Output of a DFT surrogate for possibly hypothetical materials (not simulated directly).

Al2TeSe4 (I4/m, #87) by ML-r²SCAN+rVV10 → electron effective mass 0.66 m0
La4Zn3O9 (Cc, #9) by ML-hybrid DFT (HSE06) → predicted band-gap energy 4.05 eV
TaNiB3 (Cmcm), (131) surface by ML-DFT (r2SCAN) → work function Φ 4.72 eV
amorphous Al69Ge16Ga9B6 oxide by ML-r²SCAN+rVV10 (remark: a learned potential made the glass) → E_form -2.79 eV per atom
Y3Ni4Ge4(011) (Immm, #71) by ML-DFT (r2SCAN) → surface energy γ 1.41 J/m2
Li4BaSe3 (R-3m, #166), substitutional N impurity at the Se site by ML-r²SCAN with HSE06 band edges (remark: further charges may be stable) → acceptor ionization energy (0/-1) 1.33 eV
Dy2MgSe4 (Fd-3m), Se on Mg's site by ML-hybrid DFT (HSE06) (remark: further charges may be stable; 4f levels left out) → (+1/0) thermodynamic transition level above the valence band edge 0.54 eV
La2Pd4Ni2As (I4/mmm, #139) by ML-DFT (r2SCAN) → plasma frequency 3.24 eV